Estimates, from a fitted model

The ML-estimated bulk modulus of TlTiS lies near 78 GPa.

The ML-estimated bulk modulus of Zr₀.₉₄Ba₀.₀₆O₂ lies near 130 GPa.

The ML-estimated bulk modulus of Gd2O0.15S2.85 lies near 80 GPa.

The ML-estimated bulk modulus of CeV12 lies near 140 GPa.